Surrogate-model predictions

SiC in P63mc, chlorine migration by the vacancy mechanism, 4H, on C's site, paired with a vacancy of C, charge +1 | ML-r2SCAN | migration barrier 3.92 eV
BeO in P63mc, Ti migration by the interstitial mechanism, wurtzite, charge +2 | surrogate r2SCAN | kinetic barrier to long-range diffusion 1.68 eV